Learned estimates of DFT results (not calculations).

[ML-DFT-r2SCAN] Mg5Ti (space group C2/m): reflectivity at the dip = 69.0 %
[ML-DFT-r2SCAN] Fe2Ni3Ga (space group Cmmm): reflectivity at the dip = 54.5 %
[ML-DFT-r2SCAN] Ba6Ag5Bi (space group Immm): reflectivity at the dip = 32.0 %
[ML-DFT-r2SCAN] Sr3Cu2O7 (space group I4/mmm): reflectivity at the dip = 36.3 %
[ML-DFT-r2SCAN] Ca2DyAgPt2In3 (space group Amm2): reflectivity at the dip = 46.9 %
[ML-DFT-r2SCAN] WRuO4 (space group I41md): reflectivity at the dip = 21.7 %
[ML-DFT-r2SCAN] Cu8Pt2Rh (space group C2/m): reflectivity at the dip = 56.4 %
[ML-DFT-r2SCAN] Pd5Al6 (space group Immm): reflectivity at the dip = 28.8 %
[ML-DFT-r2SCAN] La3Y9Mg4Rh4 (space group P4mm): reflectivity at the dip = 46.4 %
[ML-r²SCAN+U] Rb3MgFe2O8 (space group R-3m): reflectivity at the dip = 11.2 %
[ML-DFT-r2SCAN] Ca3Ru (space group Immm): reflectivity at the dip = 46.6 %
[ML-DFT-r2SCAN] BaMnAl4 (space group Pmma): reflectivity at the dip = 50.0 %